# Learned estimates of DFT results for real and hypothetical materials

ML-r2SCAN with hybrid band edges run on Hf0.9Lu0.1O1.95/SiGe insulator-semiconductor interface (remark: a learned potential made the glass; this method failed a lab check) finished: conduction band lineup (insulator measured from the semiconductor) = 2.1 eV
ML-r2SCAN with hybrid band edges run on amorphous Zr0.8Mg0.2O1.54Bi0.17 on GaN (remark: a learned potential made the glass; this method failed a lab check) finished: conduction band lineup (insulator measured from the semiconductor) = 1.0 eV
ML-r2SCAN with hybrid band edges run on amorphous Ta1O1.52N0.65 on Si (remark: a learned potential made the glass; this method failed a lab check) finished: conduction band lineup (insulator measured from the semiconductor) = 0.2 eV
ML-r2SCAN with hybrid band edges run on La0.9Sc0.1O1.5/InGaP2 insulator-semiconductor interface (remark: a learned potential made the glass; this method failed a lab check) finished: conduction band lineup (insulator measured from the semiconductor) = 1.9 eV
ML-r2SCAN with hybrid band edges run on Ti0.6Pr0.4O1.8/ML WS2 insulator-semiconductor interface (remark: a learned potential made the glass; this method failed a lab check; 4f levels left out) finished: conduction band lineup (insulator measured from the semiconductor) = 1.7 eV
ML-r2SCAN with hybrid band edges run on LaYO3/Si insulator-semiconductor interface (remark: a learned potential made the glass; this method failed a lab check) finished: conduction band lineup (insulator measured from the semiconductor) = 1.7 eV
ML-r2SCAN with hybrid band edges run on TaO1.82N0.45/4H-SiC insulator-semiconductor interface (remark: a learned potential made the glass; this method failed a lab check) finished: conduction band lineup (insulator measured from the semiconductor) = -0.1 eV
ML-r2SCAN with hybrid band edges run on Ti0.7Ge0.3O2/GaN insulator-semiconductor interface (remark: a learned potential made the glass; this method failed a lab check) finished: conduction band lineup (insulator measured from the semiconductor) = 1.1 eV
ML-r2SCAN with hybrid band edges run on Al0.6Mg0.4O1.3/InAlAs2 insulator-semiconductor interface (remark: a learned potential made the glass; this method failed a lab check) finished: conduction band lineup (insulator measured from the semiconductor) = 1.7 eV
ML-r2SCAN with hybrid band edges run on amorphous Ge0.7Ta0.3O2.15 on monolayer MoSe2 (remark: a learned potential made the glass; this method failed a lab check) finished: conduction band lineup (insulator measured from the semiconductor) = 0.7 eV
ML-r2SCAN with hybrid band edges run on Hf0.6Ca0.4O1.6/ML WS2 insulator-semiconductor interface (remark: a learned potential made the glass; this method failed a lab check) finished: conduction band lineup (insulator measured from the semiconductor) = 2.9 eV
ML-r2SCAN with hybrid band edges run on amorphous La0.5Hf0.5O1.5N0.17 on 4H-SiC (remark: a learned potential made the glass; this method failed a lab check) finished: conduction band lineup (insulator measured from the semiconductor) = 0.4 eV
ML-r2SCAN with hybrid band edges run on BO1.09N0.27/ML MoS2 insulator-semiconductor interface (remark: a learned potential made the glass; this method failed a lab check) finished: conduction band lineup (insulator measured from the semiconductor) = 3.3 eV
ML-r2SCAN with hybrid band edges run on In0.7Mg0.3O1.35/GaN insulator-semiconductor interface (remark: a learned potential made the glass; this method failed a lab check) finished: conduction band lineup (insulator measured from the semiconductor) = -1.3 eV
ML-r2SCAN with hybrid band edges run on amorphous Si0.7Hf0.3O1.71N0.19 on GaN (remark: a learned potential made the glass; this method failed a lab check) finished: conduction band lineup (insulator measured from the semiconductor) = 3.2 eV
ML-r2SCAN with hybrid band edges run on In0.6Ta0.4O1.9/4H-SiC insulator-semiconductor interface (remark: a learned potential made the glass; this method failed a lab check) finished: conduction band lineup (insulator measured from the semiconductor) = -1.0 eV
ML-r2SCAN with hybrid band edges run on Ge2N2O7/4H-SiC insulator-semiconductor interface (remark: a learned potential made the glass; this method failed a lab check) finished: conduction band lineup (insulator measured from the semiconductor) = 1.1 eV
ML-r2SCAN with hybrid band edges run on amorphous Hf0.8Ga0.2O1.16N0.5 on monolayer WS2 (remark: a learned potential made the glass; this method failed a lab check) finished: conduction band lineup (insulator measured from the semiconductor) = 1.4 eV
ML-r2SCAN with hybrid band edges run on Mg0.7Ga0.3O1.15/4H-SiC insulator-semiconductor interface (remark: a learned potential made the glass; this method failed a lab check) finished: conduction band lineup (insulator measured from the semiconductor) = -0.5 eV
ML-r2SCAN with hybrid band edges run on amorphous La0.9Nb0.1O1.6 on GaN (remark: a learned potential made the glass; this method failed a lab check) finished: conduction band lineup (insulator measured from the semiconductor) = 1.8 eV
ML-r2SCAN with hybrid band edges run on Ga0.6La0.4O1.5/Si insulator-semiconductor interface (remark: a learned potential made the glass; this method failed a lab check) finished: conduction band lineup (insulator measured from the semiconductor) = 0.8 eV
ML-r2SCAN with hybrid band edges run on B0.7Al0.3S1.09N0.27/GaN insulator-semiconductor interface (remark: a learned potential made the glass; this method failed a lab check) finished: conduction band lineup (insulator measured from the semiconductor) = 2.6 eV
ML-r2SCAN with hybrid band edges run on Hf0.5Si0.5O1.45N0.36/Si3Ge insulator-semiconductor interface (remark: a learned potential made the glass; this method failed a lab check) finished: conduction band lineup (insulator measured from the semiconductor) = 2.0 eV
ML-r2SCAN with hybrid band edges run on Ta0.9Hf0.1O2.45/4H-SiC insulator-semiconductor interface (remark: a learned potential made the glass; this method failed a lab check) finished: conduction band lineup (insulator measured from the semiconductor) = 0.4 eV